ML-RPBE predicts that a (131) slab of V$_4$C$_2$P (Cmcm) has an adsorption energy of OH by RPBE of -1.36 eV.
ML-r2SCAN meta-GGA gives a dilute W solute in Ru (P63/mmc) a heat of solution from its element of -0.19 eV.
ML-r2SCAN meta-GGA predicts that AlPb in contact with amorphous hafnium oxide (remark: a learned potential made the glass) has a unrelaxed work of separation of 1.13 J/m².
ML-r²SCAN+rVV10 predicts that bilayer Mn2TiSe4 (remark: this method failed a lab check) has a work of separation of 0.364 J/m².
ML-r²SCAN+rVV10 predicts that SrCa3Se2S2 (I4/mmm) has a formation energy of -2.41 eV per atom.
ML-r2SCAN meta-GGA gives amorphous Al$_2$O$_3$-SiO$_2$-La$_2$O$_3$ (30.8 mol% Al$_2$O$_3$ and 19.5 mol% La$_2$O$_3$, balance SiO$_2$) (remark: a learned potential made the glass) a formation energy of -3.25 eV/atom.
an ML model of the study of adsorption in HSE06 (starting from r²SCAN+rVV10's structures) gives a (2-1-16) slab of In$_2$FeBi$_2$P$_4$S$_{14}$ (R3) an adsorption energy of CO by HSE06 of -0.39 eV.
an ML model of an optimally tuned hybrid with spin-orbit coupling gives NaScZrO$_4$ (Pmc2$_1$) an estimated band gap of 6.42 eV.
ML-r2SCAN meta-GGA gives the gallium arsenide (110)/scandium diboride interface an interface energy of 0.95 J/m².
ML-r2SCAN meta-GGA predicts that a (100) slab of CuCr$_2$ (Fd-3m) has a work function of 4.08 eV.
ML-r2SCAN meta-GGA gives a (31-1) slab of RbTlO (C2/m) a surface energy of 0.21 J/m².
ML-r2SCAN meta-GGA gives B$_{25}$C$_9$Fe$_{54}$Ta$_{12}$ glass (remark: a learned potential made the glass) a formation energy of 0.02 eV/atom.
ML-r²SCAN, quasi-harmonic to first order predicts that Tb5Al3 (P63/mcm) has a mean linear thermal expansion at 300 K by r2SCAN of 11.6 10⁻⁶/K.
ML-r²SCAN+rVV10 with HSE06 band edges predicts that Pa-3 PtAs2(110) on C2221 BaNb2O6(010) has a valence offset (film less substrate) of 3.30 eV.
ML-r2SCAN meta-GGA predicts that amorphous La$_2$O$_3$-SiO$_2$-TiO$_2$ (39.9 mol% La$_2$O$_3$ and 11.2 mol% TiO$_2$, balance SiO$_2$) (remark: a learned potential made the glass) has an estimated gap with tail states of 3.90 eV.
ML-r²SCAN+rVV10 predicts that amorphous Hf51W30Ge9Ti10 oxide (remark: a learned potential made the glass) has a density of 6.96 g/cm³.
ML-r2SCAN meta-GGA predicts that a (013) slab of Ni$_4$P (Immm) has a surface energy of 1.91 J/m².
ML-HSE06 hybrid DFT gives RbSbS$_3$ (P2$_1$) an electronic permittivity of 4.94.
ML-r²SCAN+rVV10 predicts that KLu2CuSe4 (Cmcm) (remark: without LO-TO splitting) has a highest zone-center phonon of 216 cm⁻¹.
ML-r2SCAN meta-GGA predicts that Ti$_3$SnN (Cmcm) has a shear modulus of 72 GPa.
ML-r2SCAN meta-GGA predicts that Sr$_6$Ge$_3$S$_{11}$O (Pm) has an electronic permittivity by r2SCAN of 4.57.
ML-HSE06 hybrid DFT predicts that Cu$_2$Ga$_2$O$_5$ (Cmc2$_1$) has an estimated band gap of 3.35 eV.
ML-r2SCAN meta-GGA predicts that Rh3Se8 on O-terminated diamond(110) has an interface energy of 2.16 J/m².
ML-r2SCAN meta-GGA gives Zn$_2$NiBPd$_2$ (I-4) a shear modulus of 44.9 GPa.